Surrogate-model predictions

ML-predicted HSE06 run on beta-Si3N4, B in place of one Si atom paired with Fe at a Si site (remark: shallow levels aren't counted) finished: energy of the 0/-1 transition above the valence band top = 1.01 eV
surrogate HSE06 run on monoclinic HfO2, substitutional La on the Hf site immediately neighbouring a single Mn interstitial (remark: shallow levels aren't counted) finished: ε(+4/+3) − E_V = 0.61 eV
ML-predicted HSE06 run on alpha-quartz SiO2, nearest-neighbor pair of cadmium substituting for silicon and arsenic in place of one oxygen atom finished: energy released by the reaction As_O(-1) + Cd_Si(-2) → As_O–Cd_Si(-3) = -1.04 eV
surrogate HSE06 run on bulk 2H-MoS2, one Nb atom in place of a host Mo atom adjacent to C on the Mo sublattice finished: binding energy (positive if they attract) (C_Mo(-1) + Nb_Mo(-1) → C_Mo–Nb_Mo(-2)) = -0.28 eV
estimated HSE06 run on bixbyite Y2O3, Sr_Y-K_i pair finished: complex binding energy for total charge 0 = 0.4 eV
estimated r2SCAN run on NiSi2, vacancy-mediated Mn_Si (V_Si partner), fluorite-type finished: migration barrier = 1.8 eV
ML-HSE06 run on diamond cubic Si, Au on Si's site next to interstitial Co (remark: shallow levels aren't counted) finished: ε(+1/0) above the valence band maximum = 0.3 eV
ML-predicted HSE06 run on HfZrO4 in Pc, Cu_i defect directly beside Be at a site normally held by Zr, an ordered alloy finished: binding energy (positive if they attract) (Be_Zr(-1) + Cu_i(+2) → Be_Zr–Cu_i(+1)) = 2 eV
ML-predicted HSE06 run on cubic In2O3, single C atom replacing O immediately neighbouring the B_In substitutional defect finished: neutral complex dissociation energy = 2.04 eV
ML-predicted HSE06 run on cubic diamond (C), one Zn atom in place of a host C atom adjacent to one O atom in place of a host C atom (remark: shallow levels aren't counted) finished: depth of the 0/-1 level below the CBM = 3.14 eV
ML-HSE06 run on wurtzite AlN, single O atom replacing N in the first coordination shell of an interstitial Na atom finished: binding energy (positive if they attract) (O_N(+1) + Na_i(+1) → O_N–Na_i(+2)) = -0.67 eV
ML-estimated HSE06 run on monoclinic Ga2O3, complex of silver substituting for gallium and an aluminum atom occupying a gallium site (remark: shallow levels aren't counted) finished: E(0/-1) − E_VBM = 1.51 eV
surrogate HSE06 run on 3C-SiC, Ni on Si's site next to Ru on C's site finished: charge-neutral pair binding energy = 4.02 eV
surrogate HSE06 run on θ-Al2O3, complex of interstitial F and Mg substituting for Al at nearest-neighbour separation (remark: shallow levels aren't counted) finished: -1/-2 thermodynamic level below the CBM = 4.34 eV
ML-predicted HSE06 run on wurtzite GaN, Mo_Ga-Fe_i complex finished: binding energy (positive if they attract) (Mo_Ga(+1) + Fe_i(+1) → Mo_Ga–Fe_i(+2)) = -0.13 eV
ML-HSE06 run on zinc-blende BAs, interstitial arsenic beside a Ba_B substitution finished: binding energy (positive if they attract) (Ba_B(-1) + As_i(0) → Ba_B–As_i(-1)) = 0.54 eV
estimated HSE06 run on cuprite Cu2O, complex of gallium on the copper site and a copper atom at an interstitial site (remark: shallow levels aren't counted) finished: thermodynamic +2/+1 level above the valence band = 0.22 eV
ML-estimated HSE06 run on rutile SnO2, nearest-neighbor pair of a N atom at an interstitial site and substitutional Ta on the Sn sublattice finished: binding energy (positive if they attract) (Ta_Sn(+1) + N_i(+1) → Ta_Sn–N_i(+2)) = -0.01 eV
ML-predicted HSE06 run on hexagonal La2O3 in P-3m1, complex of one N atom in an interstitial position and N at a site normally held by O at nearest-neighbour separation finished: defect-pair binding energy for N_O(0) + N_i(+2) → N_O–N_i(+2) = 1.75 eV
estimated HSE06 run on monoclinic ZrO2, Si_Zr-Te_O pair finished: defect-pair binding energy for Si_Zr(-2) + Te_O(0) → Si_Zr–Te_O(-2) = 1.43 eV
estimated HSE06 run on ZB GaAs, Ni_Ga substitutional defect in the first coordination shell of a single Cu atom replacing Ga finished: neutral-state association energy = 0.19 eV
ML-HSE06 run on quartz-type GeO2, Li at an interstitial site with a single Na atom replacing Ge as its nearest neighbour finished: binding energy (positive if they attract) (Fermi level at mid-gap) = 2.51 eV
surrogate HSE06 run on bulk hexagonal BN, Sc on B's site next to Si on B's site (remark: shallow levels aren't counted) finished: transition level above valence band (+1/0) = 3.26 eV
ML-predicted r2SCAN run on CaF2, K atom at an interstitial site in the +1 charge state, fluorite-type finished: migration energy = 2.04 eV